The numbers that follow are not calculations or measurements: all are machine-learned estimates of what the specified method would give. Some random noise has been added.

According to ML-HSE06, the pair binding energy for the 1NN complex of substitutional Te on the N site with an extra W atom between lattice sites in wurtzite GaN (remark: all defects neutral) equals about 0.2 eV.
The table lists the ML-HSE06 pair dissociation energy (energy needed to split the neutral pair into isolated neutral defects) for Sc at a site normally held by W in the first coordination shell of the N adatom in monolayer WS2 as about 0.7 eV.
In the case of B at an interstitial site and an interstitial W atom on neighbouring sites in Hf0.5Zr0.5O2 in hafnia's polar orthorhombic form, with Hf and Zr in alternate (001) planes, the neutral complex binding energy from ML-HSE06 is 0.4 eV.
Density functional theory with ML-HSE06 puts the pair binding energy (neutral charge states, negative if unbound) for the first-neighbour pair formed by a vacant Mo site and one Li atom adsorbed on the sheet in monolayer MoS2 at 3.2 eV.
Our ML-HSE06 estimate of the binding energy (energy released when two neutral defects form a neutral pair) for Mo at a site normally held by Ga adjacent to a single Ga vacancy in GaAs (F-43m) is 0.96 eV.
